Estimates, from a fitted model

ML-estimated bulk modulus K [GPa]:
Fe3Ag2As3F20: 31.1
SnV2O7 (tin vanadium oxide): 49.7
BaZnTlO0.95F0.05: 48.1
Sm-Ga compound SmGa4: 73
Nb-W compound Nb0.53W0.47: 235
ZnH (P42/ncm): 49.2
Rb7Mn3F13 (rubidium manganese fluoride): 41.2
Mg0.1Fe2.9O4 (magnesium iron oxide): 185